Tl(0001) on a rutile-structured SnO₂(100) substrate by ML-r2SCAN+rVV10 (remark: this method failed a lab check) → interfacial cleavage energy 0.78 J m-2
SrPd₂(10-13) slab in P6/mmm, #191 by ML-r2SCAN meta-GGA → work function 3.15 eV
LiAgPa₂S₆ in R3, #146, vacancy-mediated Li self-diffusion, ion charge: 1, path: the easiest by ML-HSE06 on a learned potential's paths → activation energy for migration 0.69 eV
Ga₄SnSb₂Se in I-42m, #121 by ML-r2SCAN meta-GGA → average LTC at room temperature excluding isotope scattering, from r2SCAN Boltzmann transport calculations 10.1 W/m-K
TaSe₂/Bi₂Te₃ monolayer junction by ML-r2SCAN+rVV10 → unrelaxed work of separation W_sep 0.27 J m-2
Ag3Sn2Zr3P6 in I-43m, W on P's site, in the growth that favours it most by ML-r2SCAN with HSE06 band edges (remark: further charges may be stable) → formation energy for EF in the middle of the band gap 3.85 eV
Al₀.₆₂₅Ga₀.₃₇₅As₀.₅Sb₀.₅/GaAs₁₋ₓSbₓ (x = 0.375) interface on a (001) InAs substrate by ML-HSE06 with spin–orbit coupling (remark: this method failed a lab check) → Ev(Al₀.₆₂₅Ga₀.₃₇₅As₀.₅Sb₀.₅) - Ev(GaAs₀.₆₂₅Sb₀.₃₇₅) -0.30 eV
CaMnOSe in Pca2₁, #29 by ML-r2SCAN+rVV10 → effective hole mass 3.8 m₀
Ti₁₅NbN₁₆(100) slab in Im-3m, #229 by ML-r2SCAN meta-GGA → surface energy γ 1.46 J m-2
Sn(AsO4)(OH) in P-1, H and As on each other's sites, charge: 0 by ML-r2SCAN meta-GGA → formation energy of a close antisite pair 4.50 eV
Zn2Ge5N8 in P21/m by ML-r2SCAN+rVV10, quasi-harmonic to first order → r2SCAN-calculated average linear thermal expansivity at room temperature 3.1 ×10⁻⁶ K⁻¹
glassy yttrium bismuth oxynitride (Y₀.₅₉Bi₀.₄₁O₀.₆₁₄N₀.₅₉) by ML-r2SCAN meta-GGA (remark: a learned potential made the glass) → low-frequency dielectric constant 23.9
glassy Si₀.₉₅Y₀.₀₅O₁.₉₈ by ML-r2SCAN meta-GGA (remark: a learned potential made the glass) → predicted bandgap with tail states 5.18 eV
(NH₄)₂Cu₂P₆O₁₈·8H₂O in P-1, #2 by ML-HSE06 hybrid DFT → predicted bandgap 4.62 eV
NiAl(110) on TiO2(001) (brookite structure) by ML-r2SCAN+rVV10 (remark: this method failed a lab check) → interfacial cleavage energy 1.12 J m-2
Y3SiNi9Ge6Pd2 in C2/m by ML-r2SCAN meta-GGA → plasma energy 3.39 eV
NbNi3 on ZnSe(110) by ML-r2SCAN meta-GGA → interfacial energy γ 1.28 J m-2
Gd₃Y₃WO₁₂ in R-3, #148, paired Gd-on-W and W-on-Gd antisites, charge: 0 by ML-r2SCAN meta-GGA → formation energy of a close antisite pair 1.92 eV
K₂Ca(CO₃)₂ in R-3m, #166 by ML-r2SCAN meta-GGA → K0 53 GPa
TmPt4P2 in P42/mnm, (211) surface by ML-RPBE → RPBE-calculated adsorption energy E_ads for CH₃ 0.59 eV
hexagonal Nd(OH)₃(10-10) slab, from the bulk band edges by ML-r2SCAN meta-GGA (remark: 4f levels left out) → ionization potential (IP) 5.73 eV
LaTaSi2 in Cmcm, (011) surface by ML-r2SCAN meta-GGA → H adsorption energy (r2SCAN) -0.58 eV
copper containing dissolved antimony at 450 kelvin by ML-r2SCAN meta-GGA → Gibbs free energy of grain boundary segregation -0.75 eV
InGa3O6 in P-1, Sn on In's site by ML-r2SCAN with HSE06 band edges (remark: further charges may be stable) → (0/+) charge transition level above the VBM 3.72 eV